Rough figures, taken from calculations and perturbed at random

c-Si, In replacing a Si atom beside substitutional Au on the Si sublattice
functional: approximate HSE06
complex binding energy with E_F at mid-gap: 0.74 eV

zircon, ZrSiO4, O vacancy paired with the O vacancy
functional: approximate HSE06
energy gain upon v_O(-1) + v_O(-1) → v_O–v_O(-2): 0.37 eV

w-AlN, B_Al-H_i pair
functional: approximate HSE06
energy gain upon B_Al(0) + H_i(+1) → B_Al–H_i(+1): 1.6 eV

α-quartz SiO2, Ge substituting for Si next to C at a site normally held by O
functional: approximate HSE06
remark: C_O–Ge_Si(+3) can rearrange into a lower defect; C_O–Ge_Si(+3) has rearranged away from the named sites; C_O–Ge_Si(+3) may not be converged; C_O–Ge_Si can rearrange into a lower defect; the host may rearrange around C_O–Ge_Si(+3)
binding energy when E_F lies at the valence band's top: 1.52 eV